Formula  Symmetry  Case  Theory  Result
ScMnSi  Pnma, #62  (210)-oriented surface  ML-RPBE  DFT-RPBE adsorption energy E_ads of S -2.41 eV
Ti4ZnMg  Pmmn  (010) surface  ML-RPBE  DFT-RPBE adsorption energy E_ads of H -0.90 eV
Ir4Ga3Ge  R3  (21-31) surface  ML-RPBE  DFT-RPBE adsorption energy E_ads of H -0.44 eV
Ba6Al4Co3NiS2  Cmcm  (130) surface  ML-RPBE  DFT-RPBE adsorption energy E_ads of H -0.51 eV